Compound  Functional  Remark  E$_{c}$ − E$_{F}$ at the interface [eV]
monolayer Bi2Te3 on Bi(01-12)  ML-r²SCAN+rVV10 with HSE06 band edges  this method failed a lab check  -0.7
Au(100)/1L-PtTe$_{2}$ junction  ML-r²SCAN+rVV10 with HSE06 band edges  this method failed a lab check  0.8
PtTe/1L-ZrS$_{2}$ junction  ML-r²SCAN+rVV10 with HSE06 band edges  this method failed a lab check  0.3
monolayer PdSe2 on Os(10-10)  ML-r²SCAN+rVV10 with HSE06 band edges  this method failed a lab check  1.2